Pt(001) on YAlO3(100) by ML-r2SCAN+rVV10 with HSE06 band edges -> n-type Schottky barrier 4.0 eV
Ba3AlGe2IrRu2 (space group P21/m, No. 11) by ML-PBEsol + SOC -> electrical resistivity at 300 K 93 μΩ·cm
SrCuScTe3 (space group Cmcm) by ML-r²SCAN -> static dielectric constant ε0 21
ReGa14SiN16 (space group Cm, No. 8) by ML-r²SCAN -> bulk modulus B 199 GPa
K3Bi(10-10)/RbLuO2(10-14) stack by ML-r2SCAN+rVV10 (remark: this method failed a lab check) -> interfacial work of separation 0.3 J m⁻²
KSrPdTaO6 (space group P63mc), neutral O vacancy, O-rich by ML-r2SCAN+rVV10 -> ΔEf 2.2 eV
SrRuO3(010)/AlN(10-10) by ML-r2SCAN+rVV10 with HSE06 band edges (remark: this method failed a lab check) -> n-type Schottky barrier 3.8 eV
WHfC metallic glass (atomic ratio W:Hf:C = 75:5:20) by ML-r²SCAN (remark: a learned potential made the glass) -> ΔEf 0.2 eV/atom
Sr4MgS5 (space group I-4, No. 82) by ML-r2SCAN+rVV10 -> isotopically pure average lattice thermal conductivity at 300 K (r2SCAN, BTE) 4 W/(m K)
Ba5Si2N6 (space group P212121), Na on Ba's site by ML-r2SCAN with HSE06 band edges (remark: further charges may be stable) -> transition level ε(0/−1) measured from the VBM 0.5 eV
single-layer GeS contacted by Ni(100) by ML-r2SCAN+rVV10 with HSE06 band edges (remark: this method failed a lab check) -> n-type Schottky barrier 0.9 eV
V2HfBa3O9 (space group C2, No. 5) by ML-PBEsol+U (remark: without LO-TO splitting) -> maximum zone-center phonon frequency (no LO-TO splitting) 775 1/cm
a-Ti–Si–O–N (26.7 at.% Ti, 8 at.% Si, 57.5 at.% O and 7.8 at.% N) by an ML model of a learned potential -> ρ_mass 3.9 g cm⁻³
Au2ZnRb3SBr3 (space group P-1, No. 2) by ML-G0W0 with spin-orbit coupling -> estimated E_gap 4.0 eV
Cs3Mg2MnH3F6 (space group Cc) by ML-HSE -> estimated E_gap 4.9 eV
C20H14PbN16S2 (space group P-1, No. 2) by ML-r2SCAN+rVV10 -> me* 7 mₑ
Ba3NiSr4 (space group Pmm2, No. 25) by ML-r²SCAN -> Drude plasma frequency 1.6 eV
UPbSr2S6 (space group R3, No. 146), temperature: 300 by ML-r2SCAN+rVV10 -> isotopically pure average lattice thermal conductivity at 300 K (r2SCAN, BTE) 1.3 W/(m K)
RhSi/ZnO(0001) contact by ML-r2SCAN with HSE06 band edges (remark: this method failed a lab check) -> n-type Schottky barrier -0.5 eV
a-Ga21.2Ca12.3B8.9O57.5 by ML-r²SCAN (remark: a learned potential made the glass) -> static relative permittivity 10
ZrSrBaO4 (space group I4mm, No. 107) by ML-HSE -> static dielectric constant ε0 42
Cs3IF2 (space group Immm) by ML-r2SCAN and r2SCAN+rVV10 -> static dielectric constant ε0 6.5
Sc3Ca3SrSbO10 (space group Pnma, No. 62) by ML-HSE -> high-frequency dielectric constant 4.1
CaGe15O31 (space group P1, No. 1) by ML-r²SCAN -> high-frequency dielectric constant 3.0